Output of a DFT surrogate for real and hypothetical materials (not first-principles results)

Mg2SnSiP4 (space group I-4) | ML-HSE06 hybrid DFT | estimated Eg 2.32 eV